A (111) slab of Hf2TaC3 (Pnma) was studied in ML-DFT (r2SCAN), where its surface energy σ equals 2.35 J m⁻².
Within ML-r2SCAN+rVV10 with HSE06 band edges, a substitutional Pb impurity at the Bi site in YBiSe3 (P2_1/m) (in the growth limit that most favours this defect) (remark: further charges may be stable) is found to have a formation energy ΔEf with the Fermi level at the center of the bandgap of 0.14 eV.
Within ML-DFT (r2SCAN), La2Pu2O7 (Fd-3m) is found to have an E_form of -3.62 eV atom⁻¹.
Within ML-DFT (r2SCAN), Pr2NiAu3Fe4 (P-4m2) is found to have a free-carrier plasma frequency of 3.06 eV.
Within ML-DFT (r2SCAN), LaZn on a GaSb(110) substrate is found to have an interfacial energy of -1.43 J m⁻².
The In_Te + Te_In antisite pair in MnInTeO6 (Pc) (charge: 0) was studied in ML-r2SCAN+U, where its antisite pair formation energy (nearby sites) equals 1.35 eV.
Within ML-r2SCAN+rVV10 with HSE06 band edges, Nb(110)/InAs(100) (remark: this method failed a lab check) is found to have an electron Schottky barrier of -0.12 eV.
Ta(110) bonded to lithium niobate-structured LiTaO3(10−10) was studied in ML-r2SCAN+rVV10 with HSE06 band edges, where its electron Schottky barrier equals 0.84 eV.